Machine-learning estimates, not calculations

{"compound": "polar orthorhombic hafnium oxide", "system": "Mn diffusing interstitially, net charge +4", "method": "ML-predicted HSE", "migration barrier [eV]": 3.03}
{"compound": "4H-silicon carbide", "space_group": "P6_3mc", "system": "Al(Si)–Al(C) pair", "method": "ML-estimated HSE", "binding energy (positive if they attract) (between neutral defects) [eV]": 1.64}
{"compound": "hexagonal germanium dioxide", "system": "F(i)–S(O) pair", "method": "ML-HSE", "remark": "shallow levels aren't counted", "transition level above valence band (0/-1) [eV]": 2.99}
{"compound": "hexagonal lanthanum oxide", "space_group": "P-3m1", "system": "P(O)–Hf(La) pair", "method": "ML-predicted HSE", "remark": "shallow levels aren't counted", "transition level below conduction band (+8/+6) [eV]": 3.97}